# Predictions of a model fitted to DFT for real and hypothetical materials (not first-principles results)

ML-r²SCAN run on bismuth gadolinium aluminum oxide Bi2Gd2Al2O9 (Pbam), neutral missing O atom finished: change in net magnetic moment per vacancy = -0.001 μB
ML-r2SCAN+rVV10 run on K4CuP2S8 (P-1), neutral missing S atom finished: change in net magnetic moment per vacancy = -0.003 μB
ML-r²SCAN run on Li4MgZr3As6 (P3m1), neutral As vacancy finished: change in net magnetic moment per vacancy = 0.002 μB
ML-r²SCAN run on barium aluminum germanide BaAl2Ge (Amm2), neutral missing Ge atom finished: change in net magnetic moment per vacancy = -0.001 μB